# Learned estimates of DFT results for possibly hypothetical materials

- Ti$_9$Cr$_3$P$_2$O$_{20}$ (P2$_1$/c): ML-r2SCAN+U (remark: without LO-TO splitting) ω$_{max}$(Γ) 896 cm^-1
- Mo2Sb2O11 (R-3m): ML-r2SCAN (remark: without LO-TO splitting) ω$_{max}$(Γ) 1014 cm^-1